ML-r2SCAN+rVV10 predicts that Bi2Sn2Te5(0001) surface (space group P-3m1) has an ionisation energy of 5.2 eV.

ML-r2SCAN meta-GGA gives Zn2YTi2NbO10(100) surface (space group Pbcm) an ionisation energy of 6.6 eV.

ML-r2SCAN+rVV10 gives ordered GaSe0.75S0.25(001) surface (space group P21/m) an ionisation energy of 5.9 eV.

ML-r2SCAN meta-GGA predicts that CdAg2HOF5(210) surface (space group Fmm2) has an ionisation energy of 6.9 eV.

ML-r2SCAN meta-GGA gives Al2CS(10-14) surface (space group R-3m) an ionisation energy of 5.3 eV.

ML-r2SCAN+rVV10 predicts that the (110) surface of Tl2WSnS4 (space group I-42m) has an ionisation energy of 4.6 eV.

ML-r2SCAN meta-GGA predicts that the (110) surface of Na4Ac4Hf2Sc2S15 (space group Cmce) has an ionisation energy of 5.2 eV.

ML-r2SCAN+rVV10 predicts that the (10-10) surface of Ga3O3N (space group P-6) has an ionisation energy of 6.5 eV.

ML-r2SCAN meta-GGA gives the (010) surface of TlAl7Te16O44 (space group P1) an ionisation energy of 6.5 eV.

ML-r2SCAN meta-GGA gives Sr2Cu2HfS5(10-1) surface (space group C2/m) an ionisation energy of 4.8 eV.

ML-r2SCAN meta-GGA gives the (11-21) surface plane of Bi2Ti2O7 (bismuth pyrotitanate) (space group P32) an ionisation energy of 6.4 eV.

ML-r2SCAN meta-GGA gives Sr3ScAlN4(010) surface (space group Pnna) an ionisation energy of 2.0 eV.

ML-r2SCAN meta-GGA predicts that the (0001) surface of ZrCe2N4 (space group P-3m1) has an ionisation energy of 5.5 eV.

ML-r2SCAN+rVV10 gives Sr3YAlN4(101) surface (space group Pnna) an ionisation energy of 2.2 eV.

ML-r2SCAN meta-GGA predicts that VON(01-12) surface (space group R32) has an ionisation energy of 6.7 eV.

ML-r2SCAN+rVV10 predicts that the (010) surface plane of SmO(OH) (space group Pmn21) (remark: 4f levels left out) has an ionisation energy of 5.1 eV.

ML-r2SCAN+rVV10 predicts that Cs2ZnSe2(010) surface (space group Ibam) has an ionisation energy of 3.4 eV.

ML-r2SCAN meta-GGA predicts that Sc18Cr2PoO36(0001) surface (space group P-3) has an ionisation energy of 6.9 eV.

ML-r2SCAN+rVV10 gives Bi2CdO4(01-15) surface (space group R-3m) an ionisation energy of 5.2 eV.

ML-r2SCAN meta-GGA gives Zn3AgWO6F(10-2) surface (space group P21) an ionisation energy of 6.2 eV.

ML-r2SCAN meta-GGA predicts that La2TaVO2N4(010) surface (space group Pmn21) has an ionisation energy of 5.0 eV.

ML-r2SCAN+rVV10 predicts that the (151) surface of CdBe2Te3 (space group Fdd2) has an ionisation energy of 5.6 eV.

ML-r2SCAN meta-GGA gives Sr2S3(100) surface (space group P21/c) an ionisation energy of 4.7 eV.

ML-r2SCAN+rVV10 gives AgScP2Se6(10-12) surface (space group P-31c) an ionisation energy of 5.7 eV.